Predictions of a model fitted to DFT for known or invented materials (not simulated directly):

trigonal La₂O₃ [P3̄m1, no. 164], Zr substituting for La (Zr_La) | ML-HSE06 (remark: further charges may be stable) | transition level above valence band (+1/0): 4.8 eV
TaSn2 on SiGe(001) | ML-r2SCAN with HSE06 band edges (remark: this method failed a lab check) | electron barrier: 0.7 eV
V4P6O25 [P4/n] | ML-r2SCAN+U | estimated band gap: 1.6 eV
orthorhombic Ge₉TeSe₁₂ [Cccm, no. 66] | ML-r2SCAN+rVV10 | estimated band gap: 0.0 eV
bcc tantalum(110) contact on tetragonal Ca₄As₂O(001) | ML-r2SCAN+rVV10 with HSE06 band edges (remark: this method failed a lab check) | electron barrier: 0.0 eV
double perovskite Sr₂YTaO₆, Ga substituting for O (Ga_O), in the growth that favours it most | ML-r2SCAN with HSE06 band edges (remark: further charges may be stable) | formation energy with Fermi level in mid gap: 2.6 eV
orthorhombic RbVO₃ [Pbcm, no. 57] | ML-r2SCAN (remark: without LO-TO splitting) | top optical phonon: 990 cm-1
junction between CaₓPb₁₋ₓZrO₃ (x = 0.5) and Sr₀.₅Ca₀.₅Zr₀.₇₅Ti₀.₂₅O₃, strained to Sr₀.₅Ca₀.₅ZrO₃ (001) | an ML model of a dielectric-dependent hybrid + spin-orbit coupling (remark: this method failed a lab check) | hole barrier from the first layer into the second: 1.3 eV
V2MnSi6 [Fmmm], (102) surface | ML-r2SCAN | work function: 4.5 eV
Li3Bi2PuS6 [C2/m] | ML-r2SCAN | electronic permittivity: 7.3
monoclinic BiMoO₄Cl [P2₁/m, no. 11] | ML-r2SCAN | static permittivity: 25
amorphous Sb19Sn17Se64 | ML-r2SCAN+rVV10 (remark: a learned potential made the glass) | density: 5.2 g/cm³
triclinic C₁₂H₇BrCl₂O₃S [P1̄, no. 2] | ML-r2SCAN+rVV10 and HSE06 | static permittivity: 3.8
rhombohedral PbSF₈ [R3, no. 146] | ML-HSE06 | estimated band gap: 6.0 eV
monoclinic Gd₅O₄(SeO₃)₂Br₃ [Cc, no. 9] | ML-r2SCAN | hole mass: 6 m_e
amorphous Zr₀.₇₈Mg₀.₂₂O₁.₇₈ | ML-r2SCAN (remark: a learned potential made the glass) | static dielectric constant: 22